Rough figures, taken from calculations and perturbed at random

{"formula": "HfZrO4", "sg": "Pc", "case": "W-on-Hf substitution paired with Y occupying one Hf site at nearest-neighbour distance, an ordered alloy", "xc": "approximate HSE06", "remark": "some electrons of W_Hf–Y_Hf(-4) may be the host's own; some electrons of W_Hf–Y_Hf(-5) may be the host's own; W_Hf–Y_Hf(-5) may not be converged", "E(-4/-5) − E_VBM [eV]": 5.53}